Pcca BiGaO₃ (100) on a Pnma TiSi (210) substrate, fit 4 was studied in ML-r2SCAN+rVV10 (remark: this method failed a lab check), where its work of separation (WoS) equals 1.8 J/m2. I4/mcm Mo₅Ge₃ (100) on a P6/mmm BaAg₅ (112̄1) substrate was studied in ML-r2SCAN+rVV10 (remark: this method failed a lab check), where its work of separation (WoS) equals 2.1 J/m2. Within ML-r2SCAN+rVV10, C2/m Ni₃Sn₄ (100) on a P6₃/mmc Ru (0001) substrate (remark: this method failed a lab check) is found to have a work of separation (WoS) of 3.5 J/m2. Within ML-r2SCAN+rVV10, R3̄m NaYS₂ (101̄4) on an I4₁/amd YVO₄ (100) substrate (remark: this method failed a lab check) is found to have a work of separation (WoS) of 0.7 J/m2.